crystal  space group  system  method  remark  result
LaPt₂(111) contact to CaCd₂Sb₂(0001)  -  -  ML-r2SCAN+rVV10 with HSE06 band edges  this method failed a lab check  Schottky barrier to the conduction band 0.41 eV
Cs2Gd4Cu4S9  C2/m  -  ML-r2SCAN+rVV10  -  B0 60 GPa
AlSb/In0.6875Al0.3125As on Al0.3125Ga0.6875Sb(001)  -  -  ML-HSE06 + SOC  this method failed a lab check  conduction band offset (In₀.₆₈₇₅Al₀.₃₁₂₅As relative to AlSb) -1.06 eV
O6 Sr1 Ti2 Zn1  C2/c  -  ML-r²SCAN  -  formation energy -2.97 eV per atom
Nb2 Si11 Ta2 Ti2(130)  Fmmm  -  ML-r2SCAN+rVV10  -  work function φ 4.38 eV
WS₂(0001)/Ba₂ZnO₃(001) stack  -  -  ML-r2SCAN+rVV10  this method failed a lab check  ideal work of separation 0.40 J/m²
P1 Rh1 Sb1  P2₁/c  substitutional Ge on the P site (Ge_P)  ML-HSE  further charges may be stable  transition level ε(1-/0) measured from the VBM 0.00 eV
TiCu4In  F-43m  -  ML-r²SCAN  -  electrical resistivity at 300 K 44.8 μΩ·cm
NiSi₂(110)/YNi₂(100) stack  -  -  ML-r2SCAN+rVV10  this method failed a lab check  ideal work of separation 3.41 J/m²
Ga₀.₄₃₇₅In₀.₅₆₂₅P/In₀.₆₈₇₅Al₀.₃₁₂₅As₀.₄₃₇₅Sb₀.₅₆₂₅ interface, (001) orientation, at the in-plane lattice constant of InP  -  -  ML-HSE06 + SOC  this method failed a lab check  valence band offset (In₀.₅₆₂₅Ga₀.₄₃₇₅P relative to In₀.₆₈₇₅Al₀.₃₁₂₅As₀.₄₃₇₅Sb₀.₅₆₂₅) -0.83 eV
Ga3 N6 Sc1 Y2  Pm  -  ML-r²SCAN  -  mh* 1.34 m0
PaIr₃(100)/Mg₂PN₃(100) stack  -  -  ML-r2SCAN+rVV10  this method failed a lab check  ideal work of separation 2.32 J/m²